Values estimated by a neural network for real and hypothetical materials (not calculations):

formula; space group; method; interband ε2 (1 eV)
AsMnFe4; F-43m; ML-r2SCAN meta-GGA; 41.0